* AgRe–a-HfO2 interface, with 2 interfacial O atoms per nm²: ML-DFT (r2SCAN) (remark: a learned potential made the glass; this method failed a lab check) effective work function of the metal on the dielectric 4.51 eV